# Neural-network predictions for possibly hypothetical materials (not calculations)

ML-r²SCAN+U gives monoclinic MgTi₂LaO₆ in P2₁, no. 4 (calculated at 300 K) a LTC along the c-axis of 4.7 W/(m·K).

ML-r²SCAN predicts that rhombohedral AgAu₄Sr₂Pb in R-3m, no. 166 has a daylight transmission at 10 nm thickness of 28.5 %.